Machine-learning estimates, not calculations

When a film of orthorhombic BaPd(010) on rhombohedral RbNdSe2(10-14) is calculated with surrogate r2SCAN+rVV10 (remark: this method failed a lab check: work of separation), the work of separation is 0.75 J/m².
When Au(111) on BaO(110) (rock salt structure) is calculated with surrogate r2SCAN+rVV10 (remark: this method failed a lab check: a work of adhesion's change between two substrates), the work of separation is 0.85 J/m².
We ran surrogate r2SCAN+rVV10 on Fm-3m Cu(110) on Pm-3m ThRh3(111) and found that its work of separation is 3.37 J/m².
We ran surrogate r2SCAN+rVV10 on a film of orthorhombic NiGe(101) on rhombohedral CsICl2(01-12) (remark: this method failed a lab check: work of separation) and found that its work of separation is 0.89 J/m².
When a film of tetragonal CdGeAs2(110) on mullite-type Bi2Al4O9(100) is calculated with surrogate r2SCAN+rVV10, the work of separation is 0.67 J/m².
We ran surrogate r2SCAN+rVV10 on a film of body-centered tetragonal In(001) on orthorhombic TiSi(001) and found that its work of separation is 1.71 J/m².
When a film of pyrite-type CuS2(110) on fcc Al(110) is calculated with surrogate r2SCAN+rVV10, the work of separation is 2.6 J/m².
We ran surrogate r2SCAN+rVV10 on a film of NiAs-type RhTe(10-10) on hexagonal SrPd5(10-10) and found that its work of separation is 2.12 J/m².